At the ML-r²SCAN+rVV10 with HSE06 band edges level, Ni(001) on MgWO4(010) (wolframite structure) shows an n-SBH of 0.7 eV.
According to ML-DFT-HSE06, a Vac_{N} center in CdH18C18N6O10F2 in Pmm2, no. 25 (remark: further charges may be stable) has a (0/+) defect level above the top of the valence band of 1.2 eV.
According to an ML model of a learned potential, amorphous S0.84Si0.1Sb0.06 has a mass density (ρ) of 2.1 g/cm3.
At the ML-DFT-r2SCAN level, amorphous Ti0.62Al0.38O1.81 (remark: a learned potential made the glass) shows a static relative permittivity of 20.
At the ML-DFT-r2SCAN level, CdMgS2 in Pna21 (remark: without LO-TO splitting) shows an ω_max(Γ) of 353 cm^-1.
According to ML-r²SCAN, quasi-harmonic to first order, Nb5Pd4As4 in I4/m, no. 87 has a direction-averaged linear expansion coefficient αL(300 K) computed with the r2SCAN functional of 10 ×10⁻⁶ K⁻¹.
At the ML-PBEsol with spin–orbit coupling level, CaHfGa3Cu3 in Cm, no. 8 shows a bulk resistivity at room temperature of 25 μΩ·cm.
According to ML-DFT-r2SCAN, Pb2SnO6 in C2/c has a predicted electronic band gap of 0.1 eV.
At the ML-r²SCAN+rVV10 level, amorphous La0.67Nb0.33O1.83 (remark: a learned potential made the glass) shows an energy of formation ΔEf of -3.5 eV atom⁻¹.
According to ML-DFT-r2SCAN, AgScSnS3 in Pnma, no. 62 has a mh* of 0.9 mₑ.
According to ML-r²SCAN+rVV10, amorphous Hf0.82Y0.1Zr0.08Ox (remark: a learned potential made the glass) has a modulus of elasticity of 147 GPa.
According to ML-r²SCAN+rVV10, a (201) slab of Sc3YAs4 in Cmmm, no. 65 has a work function Φ of 4.2 eV.
According to ML-DFT-r2SCAN, BiGaO3 in P63/mmc, no. 194 (remark: without LO-TO splitting) has an ω_max(Γ) of 664 cm^-1.
At the ML-r²SCAN+rVV10 level, the (001) surface of SnHI in P4/nmm shows an ionization potential (IP) of 5.4 eV.
At the ML-DFT-r2SCAN level, Sc4V2Ni6B9 in P6/mmm, no. 191 shows a bulk elastic modulus of 199 GPa.
According to ML-r²SCAN+rVV10, F-43m BAs(111)A on R3m GeTe(11-20) (remark: this method failed a lab check) has a work per unit area to separate the interface into two free surfaces of 1.5 J/m2.
According to ML-DFT-r2SCAN, a (10-10) slab of BaTaNbO6 in P63, no. 173 has an ionization potential (IP) of 7.1 eV.
At the ML-DFT-r2SCAN level, Ge5Co2 in C2/m, no. 12 shows an intraband plasma frequency of 3.3 eV.
At the ML-GW (G₀W₀@HSE06) level, Na3Al2FeSe8 in P-3m1, no. 164 shows a predicted electronic band gap of 1.1 eV.
According to ML-r²SCAN+rVV10 with HSE06 band edges, I4/m Ga2Te5(100) on Ia-3 Gd2O3(110) (remark: 4f levels left out) has a valence-band edge of the film above that of the substrate of 0.7 eV.
At the ML-r²SCAN with HSE06's shift level, amorphous Hf59Y28Si13 oxide (remark: a learned potential made the glass; this method failed a lab check) shows a predicted Tauc gap of 5.6 eV.
At the ML-r²SCAN+U level, a (11-1) slab of K4Fe2O5 in C2/c, no. 15 (from the bulk band edges) shows an ionization potential (IP) of 3.4 eV.
At the ML-DFT-r2SCAN level, the interface between crystalline Ti3HfN4 and Al2O3 (remark: a learned potential made the glass; this method failed a lab check) shows an effective workfunction Φ_eff of 3.3 eV.
At the ML-HSE06 with spin–orbit coupling level, CdSe0.9375Te0.0625/In0.0625Al0.5Ga0.4375Sb on ZnTe(001) (remark: this method failed a lab check) shows a valence-band edge of the first layer above that of the second layer of -1.2 eV.
At the ML-DFT-r2SCAN level, a-SiO2/a-HfO2 (oxide layer: 75% Cs + 25% Al) (remark: a learned potential made the glass; this method failed a lab check; the HfO2 is largely crystalline) shows a threshold-voltage change (ΔVTH) of -1.75 V.
According to ML-r²SCAN+rVV10 with HSE06 band edges, the trigonal La2O2S(0001)/cubic BaSnO3(100) interface has a valence-band edge of the film above that of the substrate of 1.1 eV.
At the ML-DFT-r2SCAN level, a dilute Pt solute in Mg in Fm-3m shows a heat of solution with respect to the pure elemental solute of -1.9 eV.
At the ML-r²SCAN+rVV10 level, amorphous Si55B26Ga19 oxide (remark: a learned potential made the glass) shows a mass density (ρ) of 2.5 g/cm3.
According to ML-r²SCAN+rVV10, amorphous Te63Pb19Si18 oxide (remark: a learned potential made the glass) has a modulus of elasticity of 41 GPa.
According to ML-DFT-r2SCAN, amorphous Nb45Ga35Zn20 oxide (remark: a learned potential made the glass) has a static relative permittivity of 16.
According to ML-r²SCAN+rVV10, BL La2I5 (remark: this method failed a lab check) has an energy per unit area required to separate the layers of 0.22 J/m2.
According to ML-r²SCAN+rVV10, Cmc21 Si2N2O(110) on R-3m Ge4As2Te7(0001) (remark: this method failed a lab check) has a work per unit area to separate the interface into two free surfaces of 0.5 J/m2.